Surrogate-model predictions

Calculations on Ti on Si's site next to W on Si's site in 4H-SiC [P63mc] with ML-predicted hybrid DFT (HSE06) yield a binding energy (energy released on pairing) for neutral pair from neutral constituents of 0.24 eV.

With ML-estimated hybrid DFT (HSE06), we obtain for substitutional Be adjacent to substitutional La in cubic carbon [Fd-3m, no. 227] a binding energy (energy released on pairing) for Fermi level at the valence band maximum of 6.52 eV.

Calculations on a Hf substitutional on Sn adjacent to a N substitutional on O in α-tin monoxide with ML-predicted hybrid DFT (HSE06) yield a binding energy (energy released on pairing) for (Hf(Sn)-N(O))^- from Hf(Sn)^0 + N(O)^- of -0.01 eV.

With surrogate hybrid DFT (HSE06), we obtain for Al on In's site next to interstitial In in zinc-blende InP [F-43m] a binding energy (energy released on pairing) for Fermi level at the conduction band minimum of 0.3 eV.